Machine-learned estimates follow: all values approximate what the named method would give, and none is a calculation or measurement. Some random noise has been added.

The ML-HSE06 prediction for the total vacancy-dopant binding energy of a single B2NV defect in Si (Fd-3m) (remark: all defects neutral) is about 3.63 eV.
Q: What is the ML-HSE06 binding energy (energy released when two neutral defects form a neutral pair) for Re substituting for Ge paired with vanadium substituting for Ge at nearest-neighbour distance in SiGe (F-43m)? A: 1.5 eV.
System: one O atom in an interstitial position added to a vacant site bordered by one Bi in substitutional positions in Ge (remark: all defects neutral); functional: ML-HSE06; binding energy of the added interstitial: 1.4 eV.
Within the ML-HSE06 approximation, the stepwise interstitial binding energy for the defect in germanium made by adding an interstitial Al atom to the dopant-decorated vacancy P3V (remark: all defects neutral) takes the value 4.6 eV.
According to ML-HSE06, the interstitial-to-cluster binding energy for the complex formed when an interstitial O atom joins the vacancy-dopant cluster BeV in germanium (remark: all defects neutral) equals 2.45 eV.
The ML-HSE06 data give the interstitial-to-cluster binding energy for the Zn interstitial trapped by the Se3V complex in Ge (Fd-3m) (remark: all defects neutral) as 2.48 eV.
The ML-HSE06 value of the neutral-pair binding energy (positive when the pair is more stable than its separate neutral parts) for S on the Si sublattice directly beside C occupying one Si site in SiGe (F-43m) is about 0.6 eV.
Applied to a single Pt interstitial trapped by the dopant-decorated vacancy C4V in Ge (remark: all defects neutral), ML-HSE06 gives the stepwise interstitial binding energy as about 2.2 eV.
[ML-HSE06] The total binding energy (fully separated minus clustered, neutral charge states throughout) for the vacancy-dopant cluster As3AlV in silicon is about 6.8 eV.
The ML-HSE06 data give the pair binding energy (neutral charge states, negative if unbound) for B substituting for Si directly beside substitutional Mo on the Si site in silicon as 0.5 eV.
Question: For a complex of interstitial Ni and a single Mn atom replacing Si at nearest-neighbour separation in SiGe (F-43m), what is the pair binding energy (neutral charge states, negative if unbound) in ML-HSE06? Answer: about 1.9 eV.
The table lists the ML-HSE06 capture energy (drop in energy on adding one neutral interstitial to the neutral cluster) for N at an interstitial site bound to the vacancy-centred Sb4V cluster in Ge as about 0.4 eV.
The ML-HSE06 binding energy of the added interstitial for an extra F atom between lattice sites added to a vacancy decorated with two Se on adjacent substitutional sites in silicon (remark: all defects neutral) is about 3.02 eV.
Next is a vacancy decorated with two Sn on adjacent substitutional sites in germanium after capturing a single Ti interstitial, where ML-HSE06 puts the trap binding energy (last interstitial only, all species neutral, positive if trapped) at about 2.33 eV.
Entry for an extra Co atom between lattice sites bound to a single Mg4V defect in Si (Fd-3m): ML-HSE06 interstitial detachment energy (cost of moving the added interstitial far from the cluster, all species neutral) = 3.0 eV.
